Surrogate-model predictions

cubic indium oxide, B atom occupying an In lattice site paired with a Mo atom occupying an In lattice site (B_In–Mo_In) | ML-predicted HSE | binding energy (positive if they attract) (B_In(0) + Mo_In(+2) → B_In–Mo_In(+2)) 0.46 eV
diamond cubic silicon, Au on a lattice site paired with a Cu interstitial defect (Au_Si–Cu_i) | ML-HSE | binding energy (positive if they attract) (Au_Si(-1) + Cu_i(+1) → Au_Si–Cu_i(0)) 0.87 eV
alpha-Al2O3 (R-3c), Fe on Al's site next to Ga on Al's site | ML-HSE | binding energy (positive if they attract) (between neutral defects) 0 eV
wurtzite gallium nitride, Ga self-interstitial paired with a Ni interstitial defect (Ga_i–Ni_i) | surrogate HSE | binding energy (positive if they attract) (Fermi level at mid-gap) 0.24 eV
monoclinic hafnium oxide (P21/c, monoclinic), La atom occupying a Hf lattice site paired with a Li atom occupying a Hf lattice site (La_Hf–Li_Hf) | ML-HSE | binding energy (positive if they attract) (Fermi level at the host's own trapped hole's level) 0.97 eV
4H-SiC (P63mc), interstitial N next to interstitial Na | ML-estimated HSE | binding energy (positive if they attract) (Fermi level at the valence band's top) -0.05 eV
cubic diamond (carbon), Al on a lattice site paired with Cl on a lattice site (Al_C–Cl_C) | ML-HSE | binding energy (positive if they attract) (Fermi level at the valence band's top) 3.19 eV
w-aluminum nitride, Ag atom occupying an Al lattice site paired with a Fe atom occupying an Al lattice site (Ag_Al–Fe_Al) | ML-HSE | binding energy (positive if they attract) (Fermi level at the valence band's top) -0.03 eV